Estimates, from a fitted model

ML-estimated thermal conductivity κ [W m⁻¹ K⁻¹]:
Mn0.97Fe0.0184In0.0016Mg0.005CO3 | 4.58
Zr0.465Sn0.465Se2 | 2.45
NaBiSSe | 0.79
BaCrP | 3.17
SrMgZr2O6 | 3.63
Se4Re3O | 2.57
Zn2Sn | 51
Si0.89Pb0.11 | 11.7